Estimated by a model fitted to DFT

wurtzite ZnO, nearest-neighbor pair of a Cu interstitial and a Cl atom at an interstitial site by ML-HSE06 => binding energy associated with Cl_i(+1) + Cu_i(+1) → Cl_i–Cu_i(+2) -0.23 eV